Formula  Symmetry  Method  Result
AuMgInTe₃  Cm  ML-r2SCAN+rVV10 and r2SCAN  integrated intensity of the strongest infrared absorption band 205 km/mol
Ag₈TeSe₆  Pmn2₁  ML-DD-r2SCANH with spin-orbit coupling  Eg^dir − Eg (DD-r2SCANH) 0.063 eV
La₃NSe  Cmcm  ML-r2SCAN+rVV10  net magnetization 0.002 μ_B/atom
Ba₃Cu₃Ni₃As₂P₄  P4/mmm  ML-r²SCAN  second-order elastic constant C66 30.5 GPa
Ca₂LaGaIr  I4̄m2  ML-r2SCAN+rVV10  absorption cross section per unit volume of a small sphere in water from 700 to 1350 nm 6.87 μm²/μm³
I-43m Pd16S7(110) on Fd-3m La2Hf2O7(110)  -  ML-r2SCAN+rVV10  closest atomic contact across the interface 2.10 angstrom
BaCa₂(PO₄)₂  R3̄  ML-r²SCAN  second-order elastic constant C33 140 GPa
Cu6PbBi  Pmm2  ML-r²SCAN  density ρ 10.6 g/cc